Estimated by a model fitted to DFT

| Formula | Method | Remark | Work of separation [J/m²] |
|---|---|---|---|
| P6/mmm ScB2(11-20)/P4/nmm CaHCl(001) stack | ML-estimated r2SCAN+rVV10 | this method failed a lab check: work of separation | 0.42 |
| R-3m PtCoO2(0001)/P6_3/mmc K3Bi(0001) stack | ML-estimated r2SCAN+rVV10 | this method failed a lab check: work of separation | 2.17 |
| P4/mbm Nb3B2(110)/I4/mmm Bi2O2Te(103) stack | ML-estimated r2SCAN+rVV10 | this method failed a lab check: work of separation | 3.12 |
| P6/mmm MgB2(10-10)/Fd-3m Ge(111) stack | ML-estimated r2SCAN+rVV10 | this method failed a lab check: work of separation | 2.21 |
| Pm-3m SmRh(111)/P-3m1 Ag2BaS2(10-11) stack | ML-estimated r2SCAN+rVV10 | this method failed a lab check: work of separation | 1.72 |
| K(110)/Al-terminated V2AlC(0001) stack | ML-estimated r2SCAN+rVV10 | this method has passed no lab check, and failed one on pairs that react | 0.84 |
| R-3c Ga2O3(01-12)/P6_3mc CdSe(11-20) stack | ML-estimated r2SCAN+rVV10 | - | 0.81 |
| Fm-3m ScAs(100) on P63/mmc Mg(0001) | ML-estimated r2SCAN+rVV10 | - | 1.1 |
| P42/mnm IrO2(110) on Fd-3m Ti2C(100) | ML-estimated r2SCAN+rVV10 | - | 7.05 |
| R-3m NiCl2(0001)/Fm-3m BaF2(111) stack | ML-estimated r2SCAN+rVV10 | - | 0.25 |
| Pmmn CuTe(001) on I41/a CaMoO4(101) | ML-estimated r2SCAN+rVV10 | this method failed a lab check: work of separation | 0.3 |
| P21/c As2S3(010) on Cmc21 BaZnF4(010) | ML-estimated r2SCAN+rVV10 | - | 0.3 |
| Im-3m Na(111)/P6/mmm CoSn(0001) stack | ML-estimated r2SCAN+rVV10 | - | 1.36 |
| Fm-3m Cu(100)/P4/mmm MnPt(001) stack | ML-estimated r2SCAN+rVV10 | - | 3.46 |
| P4_2/mnm RuO2(100)/C2/m BaBiO3(010) stack | ML-estimated r2SCAN+rVV10 | this method failed a lab check: work of separation | 1.7 |
| I4_1/amd Sn(100)/P-3m1 Ba5Nb4O15(0001) stack | ML-estimated r2SCAN+rVV10 | this method failed a lab check: work of separation | 0.41 |
| Pb(001) on C(111) (diamond structure) | ML-estimated r2SCAN+rVV10 | this method failed its lab check | 0.52 |
| P6_3/mmc Ru(0001)/R-3c ZnCO3(10-14) stack | ML-estimated r2SCAN+rVV10 | this method failed a lab check: work of separation | 0.82 |
| Pnma MoGe2(100)/P6_3/mmc Zr3Al3C5(0001) stack | ML-estimated r2SCAN+rVV10 | - | 2.44 |
| Al(001)/Ti-terminated Ti2AlN(0001) stack | ML-estimated r2SCAN+rVV10 | this method has passed no lab check, and failed one on pairs that react | 4.11 |
| Pt(001)/C-terminated WC(0001) stack | ML-estimated r2SCAN+rVV10 | this method has passed no lab check, and failed one on pairs that react | 4.93 |
| I4/mcm Hf2Ge(101)/P6/mmm HfB2(11-20) stack | ML-estimated r2SCAN+rVV10 | - | 3.8 |
| Fd-3m Ge(111) on P-421m BaS3(100) | ML-estimated r2SCAN+rVV10 | - | 1.2 |
| R3m GeTe(11-20)/P4/nmm BaZrN2(001) stack | ML-estimated r2SCAN+rVV10 | - | 0.62 |
| P6/mmm YSi2(11-20)/Cmcm Pd3Te2(110) stack | ML-estimated r2SCAN+rVV10 | - | 2.06 |
| Fm-3m DyH2(111)/Cmce KO(110) stack | ML-estimated r2SCAN+rVV10 | this method failed a lab check: work of separation | 1.33 |
| Fm-3m CeO2(110)/Cc Cu2GeS3(010) stack | ML-estimated r2SCAN+rVV10 | - | 1.4 |
| Fm-3m LiF(100)/P6_3/mmc TlInS2(10-12) stack | ML-estimated r2SCAN+rVV10 | - | 0.22 |
| I4/mcm Mo5Si3(101)/R-3 MgTiO3(01-12) stack | ML-estimated r2SCAN+rVV10 | this method failed a lab check: work of separation | 2.15 |
| Be(0001)/HfN(110) stack | ML-estimated r2SCAN+rVV10 | this method has passed no lab check, and failed one on pairs that react | 2.89 |
| Pnma PtSi(100) on P4/mmm CoPt(100) | ML-estimated r2SCAN+rVV10 | - | 3.76 |
| I4_1md NbAs(001)/Imma BaPbO3(121) stack | ML-estimated r2SCAN+rVV10 | this method failed a lab check: work of separation | 4.71 |